Surrogate-model predictions

We ran ML-estimated r2SCAN on Ga on interstitial sites, q = +1 in zinc-blende ZnSe and found that its rate-limiting migration barrier is 0.95 eV.

When interstitially diffusing C carrying total charge 0 in AlN (wurtzite) is calculated with ML-predicted r2SCAN, the diffusion barrier is 1.64 eV.

When Ti_int with charge +3 in HfO2 (space group P21/c) (monoclinic) is calculated with estimated HSE06, the migration barrier is 2.61 eV.

We ran ML-predicted r2SCAN on Cu on Ga moving with a neighbouring V_Ga in charge state -4 in Ga2O3 (space group C2/m) (β-phase) and found that its diffusion barrier is 1.89 eV.

We ran surrogate HSE06 on N_O–V_O pair carrying total charge -1 in GeO2 (space group P42/mnm) (rutile) and found that its migration energy is 3.84 eV.

We ran surrogate r2SCAN on interstitial N, q = +1 in CdTe (zinc-blende) and found that its hopping barrier for long-range diffusion is 0.8 eV.

We ran surrogate r2SCAN on substitutional O on the P sublattice diffusing with a P vacancy in the 0 charge state in zinc-blende GaP and found that its hopping barrier for long-range diffusion is 2.61 eV.

We ran ML-HSE06 on Na migration by the interstitial mechanism in Y2O3 (space group Ia-3) (bixbyite, charge +1) and found that its diffusion barrier is 1.4 eV.

We ran ML-predicted r2SCAN on Y_Si with a neighbouring V_Si in the +3 charge state in SiC (space group F-43m) (3C) and found that its kinetic barrier to long-range diffusion is 5.6 eV.

We ran ML-estimated r2SCAN on Pt interstitial in the +1 charge state in LaAlO3 (rhombohedral) and found that its kinetic barrier to long-range diffusion is 2.08 eV.

We ran surrogate r2SCAN on interstitial Sc carrying total charge +3 in Cu2O (space group Pn-3m) (cuprite) and found that its energy barrier for diffusion (excluding formation) is 0.64 eV.

We ran ML-HSE06 on the +3 state of the interstitial I atom in ZnS (zinc-blende) and found that its migration barrier is 1.25 eV.

When vanadium hopping between interstitial positions in rhombohedral yttrium oxyfluoride (+2 charge state) is calculated with ML-DFT-r2SCAN, the migration barrier is 2.21 eV.

When interstitially diffusing Cr with charge +3 in tetragonal ZrO2 is calculated with ML-predicted r2SCAN, the activation energy for migration is 2.23 eV.

We ran surrogate r2SCAN on the +5 state of interstitial Nb atoms in Al2O3 (space group R-3c) (corundum) and found that its migration enthalpy is 4.71 eV.

We ran ML-predicted r2SCAN on Cd hopping via vacancies in BN (space group F-43m) (zinc-blende, on B's site, paired with a vacancy of B, charge -4) and found that its energy barrier for diffusion (excluding formation) is 3.29 eV.

When interstitial vanadium diffusion in monoclinic indium gallium zinc oxide (space group P2/m, #10) (ordered crystalline, q = +2) is calculated with ML-estimated r2SCAN, the migration barrier is 1.16 eV.

When Ga_int, q = +3 in In2O3 (space group Ia-3) (bixbyite) is calculated with ML-r2SCAN, the diffusion barrier is 0.95 eV.

We ran ML-predicted r2SCAN on the interstitial I atom, q = -1 in orthorhombic YF3 and found that its activation energy for migration is 0.87 eV.

We ran estimated r2SCAN on P migration by the vacancy mechanism in SiO2 (space group P3221) (α-quartz, on O's site, paired with a vacancy of O, charge +1) and found that its hopping barrier for long-range diffusion is 3.9 eV.

We ran estimated r2SCAN on diffusing Mo interstitials in the +1 charge state in ZnTe (zinc-blende) and found that its migration barrier is 0.6 eV.

We ran ML-predicted r2SCAN on W in interstitial configuration [0] in Si (space group Fd-3m) (diamond-cubic) and found that its activation energy for migration is 1.74 eV.

When diffusing Mo interstitials, q = +1 in AlAs (zinc-blende) is calculated with surrogate r2SCAN, the migration enthalpy is 1.34 eV.

We ran ML-estimated r2SCAN on Mo(i)(+2) in BAs (zinc-blende) and found that its rate-limiting migration barrier is 2.5 eV.